* Pb(001)/MoO₂(1̄01): ML-r2SCAN+rVV10 (remark: this method failed a lab check) work of separation 0.5 J m-2
* P63mc MoN(10-10) on Pm-3m CsPbCl3(100): ML-r2SCAN+rVV10 (remark: this method failed a lab check) work of separation 1.0 J m-2
* Cl5 I3 K6 Pt1 (Cm): ML-r²SCAN hole eff. mass 8 mₑ
* Cd4 Rb3 Sb2 (C2/m): ML-GGA-PBEsol estimated Eg 0.0 eV
* In₀.₁₈₇₅Al₀.₃₇₅Ga₀.₄₃₇₅As/InₓGa₁₋ₓAs (x = 0.75) heterojunction, (001) orientation, at the in-plane lattice constant of InAs: ML-HSE06 + SOC (remark: this method failed a lab check) band offset CBM(In₀.₇₅Ga₀.₂₅As) − CBM(In₀.₁₈₇₅Al₀.₃₇₅Ga₀.₄₃₇₅As) -0.5 eV
* kesterite AgCuZnSnSe₄, Sb at the Sn position, at the chemical potential limit most favorable to the defect: ML-r2SCAN+rVV10 with HSE06 band edges (remark: further charges may be stable) formation energy for EF in the middle of the band gap 0.7 eV
* Hf(0001) [P6₃/mmc] deposited on Ag₄SiO₄(101) [P4₂/n]: ML-r2SCAN+rVV10 with HSE06 band edges (remark: this method failed a lab check) Schottky barrier height for electrons 0.4 eV
* Hf7 O16 Zr1 (Cmmm): ML-r²SCAN estimated Eg 4.5 eV